crystalline Bi3Ta on amorphous ZrO2 with 2 O/nm² between them by ML-DFT-r2SCAN (remark: a learned potential made the glass) → unrelaxed Wad 1.68 J m-2
PbTiO3/LaAl0.5Y0.5O3 heterojunction on Ba0.5Ca0.5Hf0.5Ti0.5O3(001) by an ML model of a dielectric-dependent hybrid + SOC (remark: this method failed a lab check) → conduction band discontinuity ΔEc (positive if higher in LaAl0.5Y0.5O3) 3.23 eV
V7Pt6 (R-3m), (0001) surface plane by ML-DFT-r2SCAN → surface formation energy 2.03 J m-2
glassy Si-Sb-Te (21 at.% Sb and 9 at.% Te, balance Si) by ML-r²SCAN+D3 (remark: a learned potential made the glass) → E_form -0.10 eV/atom
glassy Se-Ge-Hf (27 at.% Ge and 18 at.% Hf, balance Se) by ML-DFT-r2SCAN (remark: a learned potential made the glass) → ε(0) 16.8
NH4AgMoS4 (I-4), (121) surface plane by ML-DFT-r2SCAN → surface formation energy 0.19 J m-2
RhTe2 on top of GaN(0001) by ML-r²SCAN with HSE06 band edges (remark: this method failed a lab check) → electron Schottky barrier 0.44 eV
glassy SiZrON (30.7 at.% Si, 5.8 at.% Zr, 44.4 at.% O and 19 at.% N) by ML-r²SCAN+rVV10 (remark: a learned potential made the glass) → Young modulus 114 GPa
hexagonal Cr2AlC(0001) on trigonal HfSe2(0001) by ML-r²SCAN+rVV10 (remark: this method failed a lab check) → work of separation per unit area 1.72 J m-2
a-SiO2/a-HfO2 (oxide layer: 50% Li + 50% Tm) by ML-DFT-r2SCAN (remark: a learned potential made the glass; this method failed a lab check; the HfO2 is largely crystalline) → ΔVt -0.640 V
LaHf2GeSb (P4/nmm) by ML-DFT-r2SCAN → B0 93 GPa
ZrCr6As2P2 (C2/m) by ML-DFT-HSE06 → estimated energy gap 0.00 eV
Sr10V8Si3Ge2Sb12 (I-42d), (110) surface plane by ML-DFT-r2SCAN → surface formation energy 0.71 J m-2
monolayer GaSe on TiS2 by ML-r²SCAN+rVV10 → work per unit area to rigidly separate the interface 0.25 J m-2
tetragonal RbN3(100)/tetragonal Ba2ZrO4(110) interface, coincidence cell 3 by ML-r²SCAN+rVV10 with HSE06 band edges → valence band discontinuity ΔEv (positive if higher in RbN3) -0.48 eV
Cd(0001) bonded to LiGaO2(100) (β-NaFeO2 type) by ML-r²SCAN+rVV10 (remark: this method failed a lab check) → interface separation energy 1.18 J m-2